Output of a DFT surrogate:

ML-r2SCAN run on cubic Rh₃CdB (space group Pm-3m, cubic) finished: free-carrier plasma frequency = 4.2 eV
ML-r²SCAN, from the Fermi surface run on tetragonal ordered Hf₂Ge₀.₅Si₀.₅ (space group I422, tetragonal) finished: average plasma frequency = 3.5 eV
ML-r2SCAN run on ZrTiC2 (space group R-3m) finished: free-carrier plasma frequency = 3.7 eV
ML-r²SCAN, from the Fermi surface run on tetragonal TaNb₄C₄ (space group I4/m, tetragonal) finished: average plasma frequency = 4.1 eV
ML-r2SCAN run on monoclinic Y₂TaGeSn (space group C2/m, monoclinic) finished: free-carrier plasma frequency = 2.1 eV
ML-r2SCAN run on rhombohedral Ca₄Ag₃Sn (space group R-3m, rhombohedral) finished: free-carrier plasma frequency = 4.0 eV
ML-r2SCAN run on rhombohedral Eu₂Au₆Al₃ (space group R-3c, rhombohedral) finished: free-carrier plasma frequency = 2.7 eV
ML-r2SCAN run on hexagonal Hf₃Co₂Ga₃ (space group P-62m, hexagonal) finished: free-carrier plasma frequency = 3.5 eV
ML-r2SCAN run on rhombohedral Hf₃Al₄C₆ (space group R-3m, rhombohedral) finished: free-carrier plasma frequency = 2.7 eV
ML-r2SCAN run on tetragonal La₂CrFe₁₂MoN₈ (space group I4mm, tetragonal) finished: free-carrier plasma frequency = 1.8 eV
ML-r2SCAN run on tetragonal CdIn (space group I4₁/a, tetragonal) finished: free-carrier plasma frequency = 6.8 eV
ML-r2SCAN run on tetragonal Fe₁₃Mn₃ (space group P4/mmm, tetragonal) finished: free-carrier plasma frequency = 4.1 eV
ML-r2SCAN run on CaCo3AgB (space group P6/mmm) finished: free-carrier plasma frequency = 2.9 eV
ML-r2SCAN run on tetragonal Y₂Ba₄ZrGe₃ (space group P-4m2, tetragonal) finished: free-carrier plasma frequency = 1.6 eV
ML-r²SCAN, from the Fermi surface run on orthorhombic Sc₆Co₁₀Ru₃Rh₅ (space group Pmm2, orthorhombic) finished: average plasma frequency = 2.8 eV
ML-r2SCAN run on trigonal PtBiSn₂ (space group P-3m1, trigonal) finished: free-carrier plasma frequency = 6.1 eV
ML-r²SCAN+rVV10 run on monoclinic Ti₂Ni₃As₄ (space group Pm, monoclinic) finished: free-carrier plasma frequency = 2.4 eV
ML-r2SCAN run on La2CrZnO (space group P4/mmm) finished: free-carrier plasma frequency = 2.9 eV
ML-r2SCAN run on tetragonal Sc₅NSn₄ (space group I4/m, tetragonal) finished: free-carrier plasma frequency = 3.2 eV
ML-r2SCAN run on orthorhombic Mg₂Zr₁₂Zn₅Pt₅ (space group Immm, orthorhombic) finished: free-carrier plasma frequency = 2.1 eV
ML-r2SCAN run on Ti13Fe2 (space group P-1) finished: free-carrier plasma frequency = 1.8 eV
ML-r2SCAN run on trigonal IrPt₂Ge₆ (space group P-31m, trigonal) finished: free-carrier plasma frequency = 4.6 eV
ML-r2SCAN run on triclinic Ti₂CoPdZn₂Al₂ (space group P1, triclinic) finished: free-carrier plasma frequency = 1.9 eV
ML-r2SCAN run on monoclinic Cr₂PdAu₆ (space group C2/m, monoclinic) finished: free-carrier plasma frequency = 3.7 eV